# Machine-learning estimates for real and hypothetical materials (not simulated directly)

We ran ML-HSE06 with spin–orbit coupling on the InAs1−xPx (x = 0.875)–MgS heterointerface grown on InP(001) (remark: this method failed a lab check) and found that its valence band offset Ev(first layer) − Ev(second layer) is 1.90 eV. When the GaAs1−xSbx (x = 0.8125)–InAs1−xPx (x = 0.3125) heterointerface grown on InP(001) is calculated with ML-HSE06 with spin–orbit coupling (remark: this method failed a lab check), the valence band offset Ev(first layer) − Ev(second layer) is 0.70 eV.